# Learned estimates of DFT results for materials that may not exist (not first-principles results)

With ML-DFT (r2SCAN), we obtain for rhombohedral Cr3FeZr2 (R-3m) a plasma energy of 2.82 eV.